ML estimates for materials that may not exist (not first-principles results)

Task: estimate the ML model of a learned potential result for a-Si–Ta–Mg–O (17.5 at.% Si, 10.1 at.% Ta, 6.1 at.% Mg and 66.3 at.% O).
Answer: density 4.04 g/cm³

Q: What does an ML model of a learned potential give for amorphous Ge83Mg17 oxynitride with 21% N?
A: The density is 3.68 g/cm³.

Task: estimate the ML model of a learned potential result for a-Si–Al–Ta–La–O (11.1 at.% Si, 10.4 at.% Al, 8 at.% Ta, 5.2 at.% La and 65.4 at.% O).
Answer: density 4.45 g/cm³

Task: estimate the ML model of a learned potential result for a-Al–Si–Mg–O (16 at.% Al, 14 at.% Si, 9 at.% Mg and 61 at.% O).
Answer: density 2.62 g/cm³

Task: estimate the ML model of a learned potential result for amorphous As35Ge9Se46Te10.
Answer: density 4.36 g/cm³

Task: estimate the ML model of a learned potential result for a-YGeTe (atomic ratio Y:Ge:Te = 19:18:63).
Answer: density 5.28 g/cm³

Q: What does an ML model of a learned potential give for a-AsSbSeS (atomic ratio As:Sb:Se:S = 12:5:45:38)?
A: The density is 3.51 g/cm³.

Task: estimate the ML model of a learned potential result for amorphous As62Ta26Y12 oxide.
Answer: density 4.76 g/cm³

Task: estimate the ML model of a learned potential result for a-AlSbSe (atomic ratio Al:Sb:Se = 16:4:80).
Answer: density 4.09 g/cm³

Q: What does an ML model of a learned potential give for amorphous Sb58La42 oxide?
A: The density is 5.21 g/cm³.

Task: estimate the ML model of a learned potential result for a-Si–Ta–La–O (14.4 at.% Si, 13.1 at.% Ta, 4.5 at.% La and 68.1 at.% O).
Answer: density 4.92 g/cm³

Task: estimate the ML model of a learned potential result for a-Si–Y–O (24.6 at.% Si, 10.5 at.% Y and 64.9 at.% O).
Answer: density 3.10 g/cm³

Q: What does an ML model of a learned potential give for a-Sr–Si–Ti–O (21 at.% Sr, 16.5 at.% Si, 2.8 at.% Ti and 59.7 at.% O)?
A: The density is 3.69 g/cm³.

Q: What does an ML model of a learned potential give for a-Si–La–Al–O (15.8 at.% Si, 12.5 at.% La, 8.5 at.% Al and 63.2 at.% O)?
A: The density is 3.95 g/cm³.

Q: What does an ML model of a learned potential give for amorphous Al47Si37La16 oxynitride with 34% N?
A: The density is 3.62 g/cm³.

Q: What does an ML model of a learned potential give for a-SiSbTeSe (atomic ratio Si:Sb:Te:Se = 22:12:9:57)?
A: The density is 3.86 g/cm³.

Q: What does an ML model of a learned potential give for a-Te0.69Si0.17Sb0.14?
A: The density is 5.06 g/cm³.

Q: What does an ML model of a learned potential give for amorphous Si42La24Y22Al12 oxide?
A: The density is 4.15 g/cm³.

Q: What does an ML model of a learned potential give for a-AsTeSe (atomic ratio As:Te:Se = 55:10:35)?
A: The density is 4.50 g/cm³.

Task: estimate the ML model of a learned potential result for a-Si–Ta–O (29.9 at.% Si, 3 at.% Ta and 67.2 at.% O).
Answer: density 2.63 g/cm³

Q: What does an ML model of a learned potential give for amorphous Si52Ti31Y17 oxide?
A: The density is 3.23 g/cm³.

Task: estimate the ML model of a learned potential result for a-SiAsSe (atomic ratio Si:As:Se = 13:10:77).
Answer: density 3.72 g/cm³

Q: What does an ML model of a learned potential give for a-GeAsTe (atomic ratio Ge:As:Te = 66:18:16)?
A: The density is 5.05 g/cm³.

Task: estimate the ML model of a learned potential result for a-GeAsSe (atomic ratio Ge:As:Se = 23:7:70).
Answer: density 3.94 g/cm³